junction between GaSb and Al0.375Ga0.625As0.25Sb0.75 (substrate: InAs(001))
functional: ML-HSE06 + spin-orbit coupling
remark: this method failed a lab check
band offset VBM(GaSb) − VBM(Al0.375Ga0.625As0.25Sb0.75): 0.25 eV

In0.5625Ga0.4375As/MgTe on AlSb(110)
functional: ML-HSE06 + spin-orbit coupling
remark: this method failed a lab check
band offset VBM(In0.5625Ga0.4375As) − VBM(MgTe): 0.86 eV

Si0.28125Ge0.65625Sn0.0625/In0.125Al0.875As0.0625Sb0.9375 on GaAs(110)
functional: ML-HSE06 + spin-orbit coupling
remark: this method failed a lab check
band offset VBM(Si0.28125Ge0.65625Sn0.0625) − VBM(In0.125Al0.875As0.0625Sb0.9375): -0.26 eV

junction between GaAs and In0.125Al0.125Ga0.75P (substrate: GaP(001))
functional: ML-HSE06 + spin-orbit coupling
remark: this method failed a lab check
band offset VBM(GaAs) − VBM(In0.125Al0.125Ga0.75P): 0.72 eV

junction between AlAsP (P fraction 0.0625) and ZnSe (substrate: ZnS0.75Se0.25(110))
functional: ML-HSE06 + spin-orbit coupling
remark: this method failed a lab check
band offset VBM(AlAs0.9375P0.0625) − VBM(ZnSe): 0.51 eV

junction between Hg0.1875Zn0.6875Cd0.125Se and HgZnSe (Hg fraction 0.3125) (substrate: MgS(001))
functional: ML-HSE06 + spin-orbit coupling
remark: this method failed a lab check
band offset VBM(Hg0.1875Zn0.6875Cd0.125Se) − VBM(Hg0.3125Zn0.6875Se): -0.09 eV

junction between Sn0.6875Ga0.3125 and SiSn (Sn fraction 0.09375) (substrate: Si0.75Ge0.25(001))
functional: ML-HSE06 + spin-orbit coupling
remark: this method failed a lab check
band offset VBM(Sn0.6875Ga0.3125) − VBM(Si0.90625Sn0.09375): 1.06 eV

junction between In0.5625Al0.1875Ga0.25As and AlP (substrate: InP(001))
functional: ML-HSE06 + spin-orbit coupling
remark: this method failed a lab check
band offset VBM(In0.5625Al0.1875Ga0.25As) − VBM(AlP): 0.53 eV

junction between Hg0.1875Cd0.25Mg0.5625Te and CdTe (substrate: MgSe0.25Te0.75(110))
functional: ML-HSE06 + spin-orbit coupling
remark: this method failed a lab check
band offset VBM(Hg0.1875Cd0.25Mg0.5625Te) − VBM(CdTe): -0.30 eV

junction between Ge and In0.1875Al0.8125As0.625Sb0.375 (substrate: ZnSe(001))
functional: ML-HSE06 + spin-orbit coupling
remark: this method failed a lab check
band offset VBM(Ge) − VBM(In0.1875Al0.8125As0.625Sb0.375): 0.39 eV

junction between Al0.3125Ga0.6875As0.25Sb0.75 and In0.0625Al0.9375As0.75Sb0.25 (substrate: InAs(001))
functional: ML-HSE06 + spin-orbit coupling
remark: this method failed a lab check
band offset VBM(Al0.3125Ga0.6875As0.25Sb0.75) − VBM(In0.0625Al0.9375As0.75Sb0.25): 0.45 eV

junction between Al0.875Ga0.125As0.5625P0.4375 and Hg0.1875Zn0.8125S0.75Te0.25 (substrate: GaAs(001))
functional: ML-HSE06 + spin-orbit coupling
remark: this method failed a lab check
band offset VBM(Al0.875Ga0.125As0.5625P0.4375) − VBM(Hg0.1875Zn0.8125S0.75Te0.25): 0.07 eV

junction between HgZnSe (Hg fraction 0.5) and In0.1875Al0.125Ga0.6875Sb (substrate: GaSb(001))
functional: ML-HSE06 + spin-orbit coupling
remark: this method failed a lab check
band offset VBM(Hg0.5Zn0.5Se) − VBM(In0.1875Al0.125Ga0.6875Sb): -0.90 eV

junction between AlGaAs (Al fraction 0.6875) and In0.0625Al0.875Ga0.0625As (substrate: GaAs(001))
functional: ML-HSE06 + spin-orbit coupling
remark: this method failed a lab check
band offset VBM(Al0.6875Ga0.3125As) − VBM(In0.0625Al0.875Ga0.0625As): 0.08 eV

junction between SiGe (Ge fraction 0.03125) and MgS (substrate: Si0.25Ge0.75(110))
functional: ML-HSE06 + spin-orbit coupling
remark: this method failed a lab check
band offset VBM(Si0.96875Ge0.03125) − VBM(MgS): 2.33 eV

junction between Hg0.3125Zn0.375Cd0.3125S and GeSn (Sn fraction 0.09375) (substrate: GaAs(001))
functional: ML-HSE06 + spin-orbit coupling
remark: this method failed a lab check
band offset VBM(Hg0.3125Zn0.375Cd0.3125S) − VBM(Ge0.90625Sn0.09375): -1.79 eV

Hg0.125Cd0.6875Mg0.1875Te/CdTe on Zn0.1875Mg0.8125Se0.25Te0.75(001)
functional: ML-HSE06 + spin-orbit coupling
remark: this method failed a lab check
band offset VBM(Hg0.125Cd0.6875Mg0.1875Te) − VBM(CdTe): -0.05 eV

junction between In0.4375Al0.3125Ga0.25P and AlGaAs (Al fraction 0.8125) (substrate: GaAs(001))
functional: ML-HSE06 + spin-orbit coupling
remark: this method failed a lab check
band offset VBM(In0.4375Al0.3125Ga0.25P) − VBM(Al0.8125Ga0.1875As): -0.21 eV

junction between SiGe (Ge fraction 0.4375) and Sn (substrate: GaAs(001))
functional: ML-HSE06 + spin-orbit coupling
remark: this method failed a lab check
band offset VBM(Si0.5625Ge0.4375) − VBM(Sn): -0.48 eV

junction between InGaAs (In fraction 0.875) and In0.4375Al0.5625P0.4375Sb0.5625 (substrate: In0.045Ga0.955As(110))
functional: ML-HSE06 + spin-orbit coupling
remark: this method failed a lab check
band offset VBM(In0.875Ga0.125As) − VBM(In0.4375Al0.5625P0.4375Sb0.5625): -0.13 eV

junction between AlAsSb (Sb fraction 0.8125) and In0.1875Al0.4375Ga0.375Sb (substrate: GaSb(001))
functional: ML-HSE06 + spin-orbit coupling
remark: this method failed a lab check
band offset VBM(AlAs0.1875Sb0.8125) − VBM(In0.1875Al0.4375Ga0.375Sb): -0.41 eV

junction between In0.125Al0.375Ga0.5N and AlN (substrate: GaN(0001))
functional: ML-HSE06 + spin-orbit coupling
remark: this method failed a lab check
band offset VBM(In0.125Al0.375Ga0.5N) − VBM(AlN): 0.40 eV

Hg0.1875Cd0.8125S/In0.875Al0.125P on MgS0.5Se0.5(110)
functional: ML-HSE06 + spin-orbit coupling
remark: this method failed a lab check
band offset VBM(Hg0.1875Cd0.8125S) − VBM(In0.875Al0.125P): -0.69 eV

junction between InGaAs (In fraction 0.875) and In0.25Al0.5625Ga0.1875As0.25Sb0.75 (substrate: In0.6875Ga0.3125As(001))
functional: ML-HSE06 + spin-orbit coupling
remark: this method failed a lab check
band offset VBM(In0.875Ga0.125As) − VBM(In0.25Al0.5625Ga0.1875As0.25Sb0.75): -0.39 eV